Estimates, from a fitted model

# ML-estimated band gap [electron volts]; ML-estimated bulk modulus [GPa]; ML-estimated volume per atom [Å³]
Zn0.97Cu0.03OP0.02, 3.24, 138, 12.0
Cs3AgMo1.6Se0.4O8, 3.22, 30.5, 19.8
Ba0.9Sr0.1F2, 10.28, 58, 19.3
Sb11Cu2O30, 2.81, 155, 11.5
Cr10Tl2MnTe2S16, 0.88, 62, 19.2
InCrYbLaO6, 2.40, 163, 12.3
LiV3Bi4O12, 1.85, 77, 13.3
Zr3K4Se14, 1.88, 25.1, 28
RbCrSe2, 1.40, 49.5, 24
Sr2Gd0.92La0.08SbO6, 4.16, 139, 14.4
K1.62Ag0.38Se2.5 [P1], 1.54, 18.6, 31
Nb2Cs3PS11 [Cc], 2.09, 16.1, 28
CsNaO2, 2.97, 37.5, 18.6
CdGa2Se0.75S3.25, 3.18, 47.5, 23
Cs3B5.88Bi0.12ClO10, 5.37, 44.2, 15.6
V1.2P0.8O3, 1.15, 93, 11.3
GdH2BrO5, 4.95, 54, 12.2
CuSbS4Au2, 0.81, 60, 21
Zr0.66Ti0.34O2, 3.71, 164, 11.3
NiAg2GeTe4, 0.34, 40.9, 27
CuGa0.2Cr0.8O2, 2.99, 161, 10.9
Cd0.59Zn0.41S0.5Se0.5, 2.37, 62, 24
RbHf0.25Zr0.75AgTe3, 0.56, 27.1, 32
InLuSeO2, 2.19, 103, 17.0